Machine-learning estimates, not calculations

We ran ML-estimated r2SCAN+rVV10 on an Au(111)/monoclinic HfZrO4(10-2) [ferroelectric hafnia (210)] stack (remark: this method failed a lab check: work of separation) and found that its work of separation is 0.88 J/m².
We ran ML-estimated r2SCAN+rVV10 on an Ag(100)/IrP3(100) stack (remark: this method failed a lab check: work of separation) and found that its work of separation is 1.67 J/m².